crystal & symmetry & method & S-wave velocity V$_S$ [km s⁻¹] \\
\hline
Hf$_4$NiPt & Cmmm & ML-DFT-r2SCAN & 2.09 \\
V$_2$RhMo$_3$ & Cmmm & ML-DFT-r2SCAN & 3.24 \\
GaSnO$_2$ & R$\bar{3}$m & ML-DFT-r2SCAN & 3.05 \\
Zr$_5$NiBi$_2$Sb$_3$ & P$\bar{6}$m2 & ML-DFT-r2SCAN & 2.47 \\
AgAu$_2$GeTe$_4$ & I4/mmm & ML-r²SCAN+rVV10 & 1.61 \\
ScTi$_2$Se$_3$ & P4/mmm & ML-DFT-r2SCAN & 3.20 \\
Ba$_8$Ga$_2$Co$_3$Ir$_3$ & Immm & ML-DFT-r2SCAN & 1.33 \\
Sr$_2$CrSbO$_6$ & Cc & ML-r²SCAN+U & 3.86 \\
H$_{13}$C$_{11}$N$_5$O$_6$ & P1 & ML-r²SCAN+rVV10 & 2.12 \\
Mn$_2$Ni$_6$Li & C2/m & ML-DFT-r2SCAN & 3.22 \\
Cu$_6$Zn$_3$B$_4$S$_{12}$ & R3 & ML-DFT-r2SCAN & 3.24 \\
Mg8B5N10I & Imma & ML-DFT-r2SCAN & 3.29 \\
Sr$_5$Mg$_7$Bi$_7$P & Pm & ML-r²SCAN+rVV10 & 2.11 \\
LaCa2MgAg4 & R-3m & ML-DFT-r2SCAN & 1.43 \\
LiAlAgAuSe4 & I-4 & ML-DFT-r2SCAN & 1.26 \\
Nb$_6$CoZn$_2$ & P$\bar{6}$2m & ML-DFT-r2SCAN & 2.81 \\
CaSc$_3$Zn$_2$ & Pbam & ML-DFT-r2SCAN & 2.97 \\
Hf$_2$TiMn$_3$ & R$\bar{3}$m & ML-DFT-r2SCAN & 2.73 \\
Y$_3$CoNi & C2/m & ML-DFT-r2SCAN & 1.88 \\
MgScGaO$_4$ & R3m & ML-DFT-r2SCAN & 4.14 \\
MoFe$_{22}$ & Fd$\bar{3}$m & ML-DFT-r2SCAN & 3.10 \\
Fe$_7$CuSi$_2$Mo$_2$ & P2/m & ML-DFT-r2SCAN & 3.25 \\
BiInGeO$_6$ & P$\bar{3}$1c & ML-DFT-r2SCAN & 3.33 \\
NaCuO$_2$ & C2/m & ML-DFT-r2SCAN & 3.01 \\
Y$_4$Cu$_3$Rh & Pmm2 & ML-DFT-r2SCAN & 1.87 \\
Fe$_2$VC$_2$ & C2/c & ML-DFT-r2SCAN & 3.98 \\
VFeGaC & P$\bar{3}$m1 & ML-DFT-r2SCAN & 4.03 \\
YTa$_7$ & P$\bar{3}$1m & ML-DFT-r2SCAN & 1.84 \\
Y2ZnSe4 & P-3m1 & ML-DFT-r2SCAN & 1.90 \\
Zr2Ti3Al6FeGe2 & Pnma & ML-DFT-r2SCAN & 4.10 \\
Sc$_4$CrNi$_8$AgRh$_2$ & R$\bar{3}$m & ML-DFT-r2SCAN & 2.91 \\
Fe$_4$As$_3$S$_5$ & R3 & ML-DFT-r2SCAN & 4.38 \\